amorphous Te20Se80
functional: ML-r2SCAN+rVV10
remark: a learned potential made the glass
Young's modulus: 13.5 GPa